Estimates for ideal, clean interfaces

1. tetragonal ZrO2(100) covered by TaB2(10-11): estimated r2SCAN+rVV10 (remark: this method failed a lab check: work of separation) interfacial work of separation 1.6 J m⁻²